Values estimated by a neural network for possibly hypothetical materials (not simulated directly).

| Compound | Symmetry | Theory | Result |
|---|---|---|---|
| Ni$_5$GeIn | I4/mmm, tetragonal | ML-DFT (LDA) | bulk modulus B 197 GPa |
| Ra$_7$SrNb$_4$V$_4$O$_{24}$ | I$\bar{4}$2m, tetragonal | ML-DFT-HSE06 | predicted E$_g$ 2.04 eV |